Surrogate-model predictions for possibly hypothetical materials (not first-principles results)

With ML-r2SCAN, with HSE06's ε∞, we obtain for MnTi$_2$O$_5$ (space group C2/c, #15) a static k value of 37.

Calculations on PbHfPtO$_6$ (space group P$\bar{3}$, #147) with ML-r²SCAN yield an effective mass (holes) of 3 m_0.

With ML-r2SCAN+rVV10, we obtain for C$_{16}$H$_{16}$F$_3$NO$_4$ (space group P$\bar{1}$, #2) a conduction-band effective mass of 10 m_0.

Calculations on the Ca$_2$V$_2$O$_7$(001)/tetragonal GeO$_2$(110) heterojunction with ML-r2SCAN+rVV10 with HSE06 band edges yield a VBO (Ca$_2$V$_2$O$_7$ relative to GeO$_2$) of -0.1 eV.

With ML-r2SCAN+rVV10 with HSE06 band edges, we obtain for NdOCl(001) covered by ZrSi(010) (remark: this method failed a lab check; 4f levels left out) an n-SBH of 2.1 eV.

With ML-r2SCAN+rVV10, we obtain for CsZr3Sn7Se18 (space group Pc) a G-modulus of 12 GPa.

With ML-r²SCAN, we obtain for the (100) face of ScZrNi$_2$ (space group Fm$\bar{3}$m, #225) a surface formation energy of 2.0 J m-2.

Calculations on the (001) face of Cd$_2$Se$_2$As$_3$Ge (space group C2, #5) with ML-r²SCAN yield a surface formation energy of 0.3 J m-2.

With ML-HSE, we obtain for Na$_2$Os(OH)$_6$·2H$_2$O (space group P2$_1$/c, #14) an ion-clamped dielectric constant of 2.6.

Calculations on the 6H-SiC(0001)–ErSb interface with ML-r²SCAN yield a specific interface energy γ$_i$ of 1.8 J m-2.

With ML-r²SCAN, we obtain for YZrFe$_3$Al (space group P$\bar{3}$m1, #164) an estimated energy band gap of 0.0 eV.

With ML-r2SCAN with HSE06 band edges, we obtain for the InP(110)–LaPb$_3$ interface (remark: this method failed a lab check) an n-SBH of 0.2 eV.